Estimates for ideal, clean interfaces

| compound | functional | remark | ideal work of separation [J/m^2] |
|---|---|---|---|
| Bi(0001)/polar orthorhombic hafnia-structured ZrO2(110) | surrogate r2SCAN+rVV10 | this method failed a lab check: a work of adhesion's change between two substrates | 0.48 |
| As2S3(010) on top of ThSe2(101) | surrogate r2SCAN+rVV10 | - | 0.33 |
| NbRu(101) on top of PaN(100) | surrogate r2SCAN+rVV10 | - | 3.27 |
| Rh2P(110) on top of FeAs2(001) | surrogate r2SCAN+rVV10 | this method failed a lab check: work of separation | 2.56 |
| hexagonal CdS(11-20) on top of NaBr(110) | surrogate r2SCAN+rVV10 | - | 0.35 |
| I4/mmm NbPd3(101) on Pm-3m NdCd(111) | surrogate r2SCAN+rVV10 | - | 3.37 |
| FeNi(001) on top of RuAl(100) | surrogate r2SCAN+rVV10 | - | 5.27 |
| Cmcm VB(001) on P-3m1 CaZn2As2(10-11) | surrogate r2SCAN+rVV10 | this method failed a lab check: work of separation | 2.05 |